Compound & Symmetry & Theory & E_form [eV/atom] \\
\hline
Hf₂ThSe₃S₃ & Cm & ML-rev-vdW-DF2 & -1.57 \\
Ru2SiO7 & I-4m2 & ML-r²SCAN+rVV10 & -1.51 \\
Nd₇Mg₂GeS₇I₁₃ & P2/m & ML-r²SCAN+rVV10 & -1.73 \\
Hf₅La₂SiN & C2/m & ML-PBEsol & -0.56 \\